Learned estimates of DFT results for known or invented materials (not simulated directly)

crystal; method; remark; result
Fm-3m Na2S(111) on I-42m Zr3GeO8(101); ML-r2SCAN+rVV10 with HSE06 band edges; -; valence-band edge of Na2S above that of Zr3GeO8 1.23 eV
I-42d CuAlSe2(101) on P42/nmc HfO2(001); ML-r2SCAN+rVV10 with HSE06 band edges; -; valence-band edge of CuAlSe2 above that of HfO2 3.87 eV
P-3m1 SrMg2Bi2(10-11) on P21/m HfS3(001); ML-r2SCAN+rVV10 with HSE06 band edges; -; valence-band edge of SrMg2Bi2 above that of HfS3 2.16 eV
tetragonal AlInAs2(112) [zincblende (110)] on an orthorhombic Rh2S3(100) substrate; ML-r2SCAN+rVV10 with HSE06 band edges; -; valence-band edge of AlInAs2 above that of Rh2S3 0.00 eV
hexagonal WS2(0001) on an orthorhombic P2O5(100) substrate; ML-r2SCAN+rVV10 with HSE06 band edges; -; valence-band edge of WS2 above that of P2O5 5.70 eV
zircon-type CaCrO4(100) on an orthorhombic GeSe(100) substrate; ML-r2SCAN+rVV10 with HSE06 band edges; -; valence-band edge of CaCrO4 above that of GeSe -3.27 eV
tetragonal Cu2CdSnS4(001) on a polar orthorhombic ZrO2(110) substrate; ML-r2SCAN+rVV10 with HSE06 band edges; -; valence-band edge of Cu2CdSnS4 above that of ZrO2 2.11 eV
orthorhombic Sr2Ge(001) on a palmierite-type Ba3P2O8(0001) substrate; ML-r2SCAN+rVV10 with HSE06 band edges; -; valence-band edge of Sr2Ge above that of Ba3P2O8 5.21 eV
R3m InSe(0001) on F-43m CdSe(110), fit 3; ML-r2SCAN+rVV10 with HSE06 band edges; -; valence-band edge of InSe above that of CdSe 0.39 eV
hexagonal WS2(0001) on a trigonal Pr2O3(0001) substrate; ML-r2SCAN+rVV10 with HSE06 band edges; 4f levels left out; valence-band edge of WS2 above that of Pr2O3 1.19 eV
orthorhombic Ca2Ge(100) on a tetragonal AlGaAs2(112) [zincblende (110)] substrate; ML-r2SCAN+rVV10 with HSE06 band edges; -; valence-band edge of Ca2Ge above that of AlGaAs2 0.81 eV
orthorhombic GeSe(100) on an orthorhombic LaAsTe(001) substrate; ML-r2SCAN+rVV10 with HSE06 band edges; -; valence-band edge of GeSe above that of LaAsTe -0.50 eV
Cmc21 Zn2PN3(100) on I4/mmm Ca4Bi2O(001); ML-r2SCAN+rVV10 with HSE06 band edges; -; valence-band edge of Zn2PN3 above that of Ca4Bi2O -2.63 eV
antiferroelectric PbZrO3(100) on a rhombohedral AgScO2(01-12) substrate, fit 2; ML-r2SCAN+rVV10 with HSE06 band edges; -; valence-band edge of PbZrO3 above that of AgScO2 0.55 eV
matlockite-type PbBrF(001) on a cubic Ge(110) substrate, fit 3; ML-r2SCAN+rVV10 with HSE06 band edges; -; valence-band edge of PbBrF above that of Ge -2.87 eV
Pm-3m Sr3BiN(110) on Pmna PdP2O6(010), fit 2; ML-r2SCAN+rVV10 with HSE06 band edges; -; valence-band edge of Sr3BiN above that of PdP2O6 2.23 eV
cubic Ar(100) on an orthorhombic Ca2Si(011) substrate; ML-r2SCAN+rVV10 with HSE06 band edges; -; valence-band edge of Ar above that of Ca2Si -7.25 eV
cubic RuS2(100) on a hexagonal ZnO(11-20) substrate; ML-r2SCAN+rVV10 with HSE06 band edges; -; valence-band edge of RuS2 above that of ZnO 0.93 eV
monoclinic ZrSe3(001) on a cubic CdSe(110) substrate; ML-r2SCAN+rVV10 with HSE06 band edges; -; valence-band edge of ZrSe3 above that of CdSe 0.21 eV
cubic MnSe(100) on a cubic Rb2TeCl6(111) substrate; ML-r2SCAN+rVV10 with HSE06 band edges; -; valence-band edge of MnSe above that of Rb2TeCl6 2.44 eV
cubic Li2S(111) on a monoclinic YNbO4(22-1) substrate; ML-r2SCAN+rVV10 with HSE06 band edges; -; valence-band edge of Li2S above that of YNbO4 2.05 eV
monoclinic NdPO4(001) on a cubic SrTiO3(100) substrate; ML-r2SCAN+rVV10 with HSE06 band edges; 4f levels left out; valence-band edge of NdPO4 above that of SrTiO3 -1.08 eV
orthorhombic SrHfO3(010) on a cubic Y3Al5O12(110) substrate; ML-r2SCAN+rVV10 with HSE06 band edges; -; valence-band edge of SrHfO3 above that of Y3Al5O12 0.38 eV
hexagonal K3As(0001) on a tetragonal CuGaSe2(103) substrate; ML-r2SCAN+rVV10 with HSE06 band edges; -; valence-band edge of K3As above that of CuGaSe2 0.57 eV